# Surrogate-model predictions for real and hypothetical materials (not first-principles results)

We ran ML-r2SCAN on a-SiO$_2$/(Ga,Ca)O$_x$/a-HfO$_2$ (Ga:Ca = 50:50 in the interlayer) (remark: a learned potential made the glass; this method failed a lab check; the HfO2 is largely crystalline) and found that its threshold voltage shift ΔV$_{th}$ is -0.451 V.
We ran ML-r2SCAN on a-SiO$_2$/a-HfO$_2$ (Po oxide layer, 3.6×10¹⁴ cations cm⁻²) (remark: a learned potential made the glass; this method failed a lab check; the HfO2 is largely crystalline) and found that its threshold voltage shift ΔV$_{th}$ is -0.844 V.
When a-SiO$_2$/(Cs,Pm)O$_x$/a-HfO$_2$ (Cs:Pm = 50:50 in the interlayer) is calculated with ML-r2SCAN (remark: a learned potential made the glass; this method failed a lab check; the HfO2 is largely crystalline), the threshold voltage shift ΔV$_{th}$ is -1.252 V.
We ran ML-r2SCAN on amorphous SiO2/HfO2 with an oxide layer of 75% Ti and 25% Tm (remark: a learned potential made the glass; this method failed a lab check; the HfO2 is largely crystalline) and found that its threshold voltage shift ΔV$_{th}$ is -0.074 V.